## Mg3Zn2Cd5Te10As20 [Pmma]
ML-DD-r2SCANH with spin-orbit coupling results
predicted band gap E$_{g}$: 1.0 eV

## single-layer SnO supported on ZrC (100)
ML-r2SCAN+rVV10 with HSE06 band edges results
remark: this method failed a lab check
Φ$_{Bn}$: 1.8 eV

## Sb2S3 [Pnma], W on Sb's site
ML-r2SCAN+rVV10 with HSE06 band edges results
remark: further charges may be stable
(−/0) CTL above the VBM: 1.4 eV

## film of Ti (0001) on ZrO$_{2}$ (210) (polar orthorhombic hafnia structure)
ML-r2SCAN+rVV10 with HSE06 band edges results
Φ$_{Bn}$: 1.0 eV

## CrRhTe$_{4}$ [P2/m, monoclinic]
ML-r2SCAN+rVV10 results
Drude plasma frequency: 3.4 eV

## a-Zn$_{0.34}$Si$_{0.33}$Ga$_{0.21}$In$_{0.12}$O$_{1.495}$
ML-r2SCAN+rVV10 results
remark: a learned potential made the glass
Young's modulus E: 86 GPa

## Ag$_{2}$CdSnSe$_{4}$ [Pc, monoclinic], sulfur incorporated on the selenium sublattice (S$_{\mathrm{Se}}$), in the growth that favours it most
ML-r2SCAN+rVV10 with HSE06 band edges results
remark: further charges may be stable
formation energy (E$_{F}$ = E$_{g}$/2): 0.1 eV

## Y$_{2}$PtGe [Amm2, orthorhombic]
ML-DFT-r2SCAN results
predicted band gap E$_{g}$: 0.0 eV

## SrTi$_{0.75}$Zr$_{0.25}$O$_{3}$–Pb$_{0.5}$Ca$_{0.5}$SnO$_{3}$ heterointerface on La$_{0.5}$Bi$_{0.5}$GaO$_{3}$(001)
an ML model of a dielectric-dependent hybrid + SOC results
remark: this method failed a lab check
VBM of SrZr$_{0.25}$Ti$_{0.75}$O$_{3}$ relative to Ca$_{0.5}$Pb$_{0.5}$SnO$_{3}$: -1.0 eV

## a-Ge$_{0.71}$Ta$_{0.29}$O$_{2.145}$
ML-r2SCAN with HSE06's shift results
remark: a learned potential made the glass; this method failed a lab check
predicted optical band gap (Tauc): 5.0 eV

## amorphous Si87Sr13 oxynitride with 48% N
ML-r2SCAN with HSE06's shift results
remark: a learned potential made the glass; this method failed a lab check
predicted optical band gap (Tauc): 5.1 eV

## Pr$_{2}$MgVO$_{6}$ [P2$_{1}$/c, monoclinic], (010) surface plane, from the bulk band edges
ML-DFT-HSE06 results
remark: 4f levels left out
ionization energy: 6.0 eV

## In$_{4}$AsP$_{3}$ [P$\bar{4}$3m, cubic], germanium incorporated on the phosphorus sublattice (Ge$_{\mathrm{P}}$)
ML-DFT-HSE06 results
remark: further charges may be stable
(−/0) CTL above the VBM: 0.2 eV

## Cs$_{2}$LiFeF$_{6}$ [Fm$\bar{3}$m, cubic]
ML-r2SCAN+U results
remark: without LO-TO splitting
top zone-centre optical mode: 496 cm⁻¹

## Ca$_{3}$LaGa$_{3}$Ge$_{4}$ [Amm2, orthorhombic], neutral germanium vacancy (V$_{\mathrm{Ge}}$), Ge-rich
ML-DFT-r2SCAN results
defect formation energy: 1.1 eV

## Ta10Ti2Re3W5 [P4/nmm]
ML-DFT-r2SCAN results
electrical resistivity at 300 K: 13 uOhm cm